Neural-network predictions for possibly hypothetical materials.

formula & space group & system & functional & remark & valence band maximum below the vacuum level [eV] \\
\hline
(001) Tl$_{3}$SiTe$_{3}$ surface & P-1 & - & ML-r2SCAN+rVV10 & - & 4.58 \\
(133) PtTi$_{2}$O$_{6}$ surface & C2/c & - & ML-r2SCAN meta-GGA & - & 6.83 \\
(01-12) LiHf$_{2}$(PO$_{4}$)$_{3}$ surface & R-3c & - & ML-r2SCAN meta-GGA & - & 7.72 \\
(0001) SiCH₂ surface & P3m1, #156 & - & ML-r2SCAN meta-GGA & - & 4.72 \\
(0001) KCdSb surface & P-6m2 & - & ML-r2SCAN meta-GGA & - & 1.70 \\
(100) K$_{2}$CaHgSbAs surface & Pmc2$_{1}$ & - & ML-r2SCAN+rVV10 & - & 2.54 \\
BaTa2O6 & Pbam & (110) surface & ML-r2SCAN+U+rVV10 & - & 5.41 \\
(10-10) AlSn$_{3}$C$_{3}$N surface & P3m1 & - & ML-r2SCAN meta-GGA & - & 4.87 \\
(201) Li$_{2}$Mg$_{2}$TeS$_{2}$O$_{12}$ surface & C2/m & - & ML-r2SCAN meta-GGA & - & 7.17 \\
(110) MoSe$_{4}$Br surface & P-1 & - & ML-r2SCAN+rVV10 & - & 5.54 \\
(111) Ga$_{4}$GeS$_{4}$ surface & Pa-3 & - & ML-r2SCAN meta-GGA & - & 6.04 \\
(10-2) Mg$_{8}$Hg$_{3}$GeS$_{12}$ surface & P1 & - & ML-r2SCAN meta-GGA & - & 5.62 \\
(10-12) SrP$_{2}$O$_{6}$ surface & P-31m & - & ML-r2SCAN meta-GGA & - & 7.00 \\
(10-17) ZnInPSe surface & R3m & - & ML-r2SCAN+rVV10 & - & 5.56 \\
(101) LiBaCaVO$_{5}$ surface & P4/nmm & - & ML-r2SCAN meta-GGA & - & 4.71 \\
(130) Ga$_{2}$AlN$_{3}$ surface & Cmc2$_{1}$ & - & ML-r2SCAN+rVV10 & - & 5.92 \\
(131) C$_{9}$H$_{20}$N$_{2}$O$_{4}$ surface & Cmc2$_{1}$ & - & ML-r2SCAN+rVV10 & - & 5.45 \\
(121) AlRhO$_{3}$ surface & Pnma & - & ML-r2SCAN+rVV10 & - & 5.79 \\
(001) PrCu₅P₃Se₆ surface & P2₁/c, #14 & - & ML-r2SCAN meta-GGA & 4f levels left out & 5.20 \\
(101) VTe$_{2}$I$_{2}$ surface & C2/m & - & ML-r2SCAN+D4 & - & 5.35 \\
In2Ga4O9 & C2/m & (100) surface & ML-r2SCAN meta-GGA & - & 6.99 \\
(102) TlBeTe surface & P4/nmm & - & ML-r2SCAN meta-GGA & - & 4.26 \\
(101) melilite-type Ba$_{2}$MnSi$_{2}$O$_{7}$ surface & - & - & ML-r2SCAN meta-GGA & - & 3.55 \\
(10-10) MgZnBe$_{4}$N$_{4}$ surface & P-3m1 & - & ML-r2SCAN meta-GGA & - & 4.10 \\
(100) Er$_{3}$YS$_{6}$ surface & P2$_{1}$/m & - & ML-r2SCAN+rVV10 & 4f levels left out & 5.90 \\
(2-10) Ba$_{2}$NaSn$_{2}$GeHO$_{9}$ surface & P1 & - & ML-r2SCAN meta-GGA & - & 5.41 \\
MgTiB2N4 & Pm & (10-3) surface & ML-r2SCAN meta-GGA & - & 4.77 \\
(10-1) BaHg$_{2}$ZnTe$_{4}$ surface & C2/c & - & ML-r2SCAN+rVV10 & - & 5.14 \\
(11-20) Mn$_{4}$ZnS$_{5}$ surface & R3m & - & ML-r2SCAN+rVV10 & - & 5.87 \\
(102) MgAl$_{2}$O$_{4}$ surface & I-42d & - & ML-r2SCAN meta-GGA & - & 6.35 \\
(01-12) Ba$_{2}$CdS$_{3}$ surface & P-3m1 & - & ML-r2SCAN meta-GGA & - & 4.57 \\
(0001) TbKTe$_{2}$ surface & R-3m & - & ML-r2SCAN+rVV10 & 4f levels left out & 2.10 \\